Task: estimate the ML-HSE06 hybrid DFT result for tetragonal LiCu2PS4 (I-42m, No. 121).
Answer: estimated smallest direct gap 3.0 eV